Neural-network predictions for possibly hypothetical materials (not calculations).

ML-r2SCAN meta-GGA gives CdMgO2 (Pc) an effective mass of electrons of 0.28 m₀. ML-DFT (PBEsol) predicts that ZrScGeC (P4_2/mnm) has an electron-phonon resistivity at 300 K of 30.0 μΩ·cm. ML-r2SCAN meta-GGA gives the (103) surface of PbCrO3 (P4/mmm) a surface energy σ of 0.74 J m-2. ML-r²SCAN, without spin-orbit coupling, over all directions predicts that Ba3Ga2O5F2 (P-4m2) has an effective mass of electrons of 0.42 m₀. ML-r2SCAN meta-GGA predicts that TiSi on amorphous HfO2 (remark: a learned potential made the glass; this method failed a lab check) has an effective work function of the metal on the dielectric of 3.72 eV. ML-r²SCAN with hybrid band edges gives a GaSb channel with a ScLaO3 dielectric (remark: a learned potential made the glass; this method failed a lab check) a CBO (barrier for electrons) of 2.33 eV. ML-r2SCAN meta-GGA predicts that KPbF5 (C2/c) has an E_form of -2.44 eV atom⁻¹. ML-r²SCAN+rVV10 gives a-S33Si45Te22 (remark: a learned potential made the glass) a material density of 2.89 g/cm^3. ML-r²SCAN+rVV10 gives amorphous Al38Te28Ba23Ni11 oxynitride with 47% N (remark: a learned potential made the glass) a formation energy of -1.75 eV atom⁻¹. ML-r2SCAN meta-GGA predicts that amorphous SiO2/HfO2 with an oxide layer of 75% Ho and 25% Ac (remark: a learned potential made the glass; this method failed a lab check; the HfO2 is largely crystalline) has a ΔVth of -0.411 V. ML-r2SCAN meta-GGA gives CaMg12Zn23O36 (Cm) a high-frequency dielectric constant of 3.69. ML-r²SCAN+rVV10 predicts that the GeTe bilayer (remark: this method failed a lab check) has an interfacial work of separation of 0.343 J m-2.